Machine-learning estimates, not calculations

crystal & theory & remark & work of separation [J/m²] \\
\hline
α-CdP$_{2}$(010) covered by tetragonal VNi$_{3}$(001) & ML-estimated r²SCAN+rVV10 & this method failed a lab check: work of separation & 2.73 \\
fcc Rh(111) covered by orthorhombic Mo$_{2}$C(111) & ML-estimated r²SCAN+rVV10 & - & 4.49 \\
orthorhombic SrSnO$_{3}$(010) covered by orthorhombic SrNbO$_{3}$(010) & ML-estimated r²SCAN+rVV10 & this method failed a lab check: work of separation & 3.28 \\
Cu$_{3}$Au(111) on α-cristobalite-type SiO$_{2}$(101) & ML-estimated r²SCAN+rVV10 & this method failed a lab check: a work of adhesion's change between two substrates & 0.3 \\
hexagonal Hf(10-11) covered by hexagonal Pt$_{2}$Ge(10-10) & ML-estimated r²SCAN+rVV10 & - & 4.78 \\
cuprite Cu$_{2}$O(111) covered by rhombohedral RbHoO$_{2}$(0001) & ML-estimated r²SCAN+rVV10 & - & 0.56 \\
P63/mmc Ti2GaN(0001) on P-31m Ta2N(0001) & ML-estimated r²SCAN+rVV10 & - & 6.37 \\
Sc(0001) on TiO2-terminated BaTiO$_{3}$(001) & ML-estimated r²SCAN+rVV10 & this method failed a lab check: a work of adhesion's change between two substrates & 3.17 \\
hexagonal Hf$_{5}$Al$_{3}$N(0001) covered by CsCl-type YbPd(111) & ML-estimated r²SCAN+rVV10 & - & 3.88 \\
cubic InP(110) covered by orthorhombic ZrGe$_{2}$(010) & ML-estimated r²SCAN+rVV10 & this method failed a lab check: work of separation & 1.54 \\
orthorhombic MgSiN$_{2}$(120) covered by γ′-Cu$_{3}$Al(001) & ML-estimated r²SCAN+rVV10 & this method failed a lab check: work of separation & 2.45 \\
tetragonal ZnSiAs$_{2}$(100) covered by cubic ZnAl$_{2}$O$_{4}$(100) & ML-estimated r²SCAN+rVV10 & - & 1.11 \\
hexagonal LiO(11-20) covered by monoclinic InNbO$_{4}$(110) & ML-estimated r²SCAN+rVV10 & - & 1.64 \\
Pm-3m YMg(100) on Pnma YCuS2(100) & ML-estimated r²SCAN+rVV10 & this method failed a lab check: work of separation & 1.39 \\
hexagonal NiAs(10-10) covered by fluorite-type PtIn$_{2}$(111) & ML-estimated r²SCAN+rVV10 & - & 1.36 \\
tetragonal TaMoN(001) covered by bcc Mo(111) & ML-estimated r²SCAN+rVV10 & - & 2.52 \\